O4 Zr5 (#193); ML-r²SCAN; predicted energy gap: 0.00 eV
a-Hf$_{0.59}$Ge$_{0.22}$Sc$_{0.19}$O$_{x}$N$_{y}$ (N/(N+O) = 0.5); ML-r²SCAN with HSE06's shift (remark: a learned potential made the glass; this method failed a lab check); predicted optical band gap E$_{g}$ from the Tauc plot: 3.33 eV
Hg3 Se8 Zn5 (10-1) surface (#6); ML-r²SCAN; surface energy: 0.29 J m⁻²
a-Ge$_{33}$S$_{57}$Sb$_{10}$; ML-HSE06 (remark: a learned potential made the glass); predicted electronic gap not counting tail states: 2.39 eV